K0.5Ag0.5TaO3/KNbO3 heterojunction (substrate: PbSn0.5Ti0.5O3(001)) / an ML model of a dielectric-dependent hybrid + SOC (remark: this method failed a lab check) / electron barrier from the first layer into the second: -0.8 eV
PbTiO3/Sr0.5Pb0.5Zr0.5Ge0.5O3 on CaZr0.75Ti0.25O3(001) / an ML model of a dielectric-dependent hybrid + SOC (remark: this method failed a lab check) / electron barrier from the first layer into the second: 1.7 eV
β-Al1.25In0.5Ga0.25O3/β-AlIn0.5Ga0.5O3 on β-Ga2O3(010) / an ML model of a dielectric-dependent hybrid + SOC (remark: this method failed a lab check) / electron barrier from the first layer into the second: -0.4 eV
SrSnO3/LaSc0.75Lu0.25O3 heterojunction (substrate: SrZr0.75Ti0.25O3(001)) / an ML model of a dielectric-dependent hybrid + SOC (remark: this method failed a lab check) / electron barrier from the first layer into the second: 2.8 eV
β-Al1.5Ga0.5O3/β-AlGaO3 heterojunction (substrate: β-Al0.25Ga1.75O3(010)) / an ML model of a dielectric-dependent hybrid + SOC (remark: this method failed a lab check) / electron barrier from the first layer into the second: -0.4 eV
β-AlIn0.5Ga0.5O3/β-Al0.75In0.5Ga0.75Se3 on β-Al0.75Ga1.25O3(001) / an ML model of a dielectric-dependent hybrid + SOC (remark: this method failed a lab check) / electron barrier from the first layer into the second: -0.3 eV
SrZr0.75Hf0.25O3/Ba0.5Ca0.5ZrO3 heterojunction (substrate: SrSn0.75Ti0.25O3(001)) / an ML model of a dielectric-dependent hybrid + SOC (remark: this method failed a lab check) / electron barrier from the first layer into the second: -0.4 eV
PbHfO3/SrTiO3 heterojunction (substrate: SrTiO3(001)) / an ML model of a dielectric-dependent hybrid + SOC (remark: this method failed a lab check) / electron barrier from the first layer into the second: -0.3 eV
β-Al1.25Ga0.75O3/β-Al0.75In0.25GaO3 heterojunction (substrate: β-Ga2O3(001)) / an ML model of a dielectric-dependent hybrid + SOC (remark: this method failed a lab check) / electron barrier from the first layer into the second: -0.7 eV
LaIn0.25Lu0.75O3/CaSnO3 heterojunction (substrate: PbHfO3(001)) / an ML model of a dielectric-dependent hybrid + SOC (remark: this method failed a lab check) / electron barrier from the first layer into the second: -2.9 eV
β-Al1.5Ga0.5O3/β-Ga2O3 heterojunction (substrate: β-Al0.25Ga1.75O3(001)) / an ML model of a dielectric-dependent hybrid + SOC (remark: this method failed a lab check) / electron barrier from the first layer into the second: -1.3 eV
SrSnO3/LaGa0.25Sc0.75O3 heterojunction (substrate: YLuO3(001)) / an ML model of a dielectric-dependent hybrid + SOC (remark: this method failed a lab check) / electron barrier from the first layer into the second: 2.8 eV